Surrogate-model predictions

Fe interstitial migration in Sc<sub>2</sub>O<sub>3</sub> (scandium oxide) [Ia-3, #206] (bixbyite, net charge 0) was studied in ML-predicted hybrid DFT (HSE06), where its migration barrier equals 0.88 eV.